Neural-network predictions for known or invented materials (not calculations)

Within ML-r2SCAN, PtHf3Ru2 (P4/mmm) is found to have a K/μ of 2.86.